Crystal & Symmetry & System & Method & Remark & Result \\
\hline
GaBAs2 & R3m & interstitial As & ML-hybrid DFT (HSE06) & further charges may be stable & (+/0) defect level above the top of the valence band 0.24 eV \\
La$_{2}$Ni$_{3}$CuAs$_{4}$ & P$\bar{4}$m2, no. 115 & - & ML-hybrid DFT (HSE06) & - & estimated band gap 0.00 eV \\
tetragonal Pt$_{2}$Si(100)/tetragonal AgAuF$_{4}$(101) & - & - & ML-r2SCAN+rVV10 with HSE06 band edges & this method failed a lab check & n-type SBH 1.15 eV \\
Al$_{22}$N$_{23}$ & P$\bar{3}$m1, no. 164 & - & ML-DFT (r2SCAN) & - & formation energy per atom -1.47 eV/atom \\
Zr25Te48 & P2/m & - & ML-r2SCAN+rVV10 & - & formation energy per atom -1.03 eV/atom \\
RbPuHgTe$_{3}$ & P1, no. 1 & - & ML-hybrid DFT (HSE06) & - & estimated band gap 1.40 eV \\
TiAl/AlGaAs$_{2}$(110) & - & - & ML-DFT (r2SCAN) & - & energy per unit interface area 0.59 J/m2 \\
RaZrZn$_{3}$O$_{6}$ & P2, no. 3 & - & ML-DFT (r2SCAN) & - & static dielectric constant κ 15.6 \\